{"formula": "Tl2Zn2In2BRhO9", "sg": "P-1", "xc": "ML-r2SCAN meta-GGA", "mean electron mass [m_e]": 0.65}
{"formula": "trigonal Al8N12Ti3", "sg": "P31m, No. 157", "xc": "ML-r2SCAN meta-GGA", "mean electron mass [m_e]": 1.30}
{"formula": "tetragonal Mg4O10Ti3", "sg": "I4/mmm, No. 139", "xc": "ML-r2SCAN meta-GGA", "mean electron mass [m_e]": 0.78}
{"formula": "rhombohedral BiHf2NaO6", "sg": "R3, No. 146", "xc": "ML-r2SCAN meta-GGA", "mean electron mass [m_e]": 1.20}
{"formula": "monoclinic Cl7SbZn", "sg": "C2, No. 5", "xc": "ML-r2SCAN+rVV10", "mean electron mass [m_e]": 1.63}
{"formula": "paraelectric K2O4Se", "xc": "ML-r2SCAN meta-GGA", "mean electron mass [m_e]": 0.61}
{"formula": "Ca2MnGeI4Br4", "sg": "Cmcm", "xc": "ML-r2SCAN+U", "mean electron mass [m_e]": 1.21}
{"formula": "monoclinic Al2As2K2O", "sg": "C2/m, No. 12", "xc": "ML-r2SCAN+rVV10", "mean electron mass [m_e]": 0.38}